{"formula": "O₅SbV", "sg": "Cc, no. 9", "xc": "ML-r2SCANh", "remark": "without LO-TO splitting", "highest Γ-point phonon frequency [cm-1]": 1010}
{"formula": "hafnium ruthenium iridium arsenide (HfRuIrAs)", "sg": "F4̄3m, no. 216", "xc": "ML-DFT (r2SCAN)", "remark": "without LO-TO splitting", "highest Γ-point phonon frequency [cm-1]": 202}
{"formula": "Na2Ti6Al3CuO18", "sg": "I-4", "xc": "ML-DFT (r2SCAN)", "remark": "without LO-TO splitting", "highest Γ-point phonon frequency [cm-1]": 849}
{"formula": "MgZnGe2Pb2S8", "sg": "P1", "xc": "ML-r2SCAN+rVV10", "remark": "without LO-TO splitting", "highest Γ-point phonon frequency [cm-1]": 424}
{"formula": "PdMn3O9", "sg": "P-1", "xc": "ML-DFT (r2SCAN)", "remark": "without LO-TO splitting", "highest Γ-point phonon frequency [cm-1]": 721}
{"formula": "Lu2SeS2", "sg": "Immm", "xc": "ML-r2SCAN+rVV10", "remark": "without LO-TO splitting", "highest Γ-point phonon frequency [cm-1]": 302}
{"formula": "intermetallic MgCuSn", "sg": "P1, no. 1", "xc": "ML-DFT (r2SCAN)", "remark": "without LO-TO splitting", "highest Γ-point phonon frequency [cm-1]": 243}
{"formula": "copper nickel platinum oxide (CuNiPt₂O₆)", "sg": "Cmmm, no. 65", "xc": "ML-hybrid DFT (HSE06)", "remark": "without LO-TO splitting", "highest Γ-point phonon frequency [cm-1]": 740}
{"formula": "strontium calcium gallium nitride (Sr₂CaGaN₃)", "sg": "Cc, no. 9", "xc": "ML-DFT (r2SCAN)", "remark": "without LO-TO splitting", "highest Γ-point phonon frequency [cm-1]": 615}
{"formula": "barium manganese aluminum oxide (BaMn₄AlO₈)", "sg": "Ia3̄, no. 206", "xc": "ML-r2SCAN+U", "remark": "without LO-TO splitting", "highest Γ-point phonon frequency [cm-1]": 672}
{"formula": "Fe₂₄Ge₉N₂₃Y₃", "sg": "Cmcm, no. 63", "xc": "ML-DFT (r2SCAN)", "remark": "without LO-TO splitting", "highest Γ-point phonon frequency [cm-1]": 781}
{"formula": "calcium zirconium niobium oxide (Ca₃Zr₂Nb₂O₁₂)", "sg": "P1̄, no. 2", "xc": "ML-DFT (r2SCAN)", "remark": "without LO-TO splitting", "highest Γ-point phonon frequency [cm-1]": 855}
{"formula": "intermetallic Y₂MgZn₂", "sg": "P4/mbm, no. 127", "xc": "ML-DFT (r2SCAN)", "remark": "without LO-TO splitting", "highest Γ-point phonon frequency [cm-1]": 219}
{"formula": "AgC₂O₆Y", "sg": "C2/c, no. 15", "xc": "ML-DFT (r2SCAN)", "remark": "without LO-TO splitting", "highest Γ-point phonon frequency [cm-1]": 1541}
{"formula": "zinc gold gallium sulfide (Zn₂AuGaS₄)", "sg": "I4̄2m, no. 121", "xc": "ML-r2SCAN+rVV10", "remark": "without LO-TO splitting", "highest Γ-point phonon frequency [cm-1]": 361}
{"formula": "V5Al3", "sg": "P42/mnm", "xc": "ML-DFT (r2SCAN)", "remark": "without LO-TO splitting", "highest Γ-point phonon frequency [cm-1]": 418}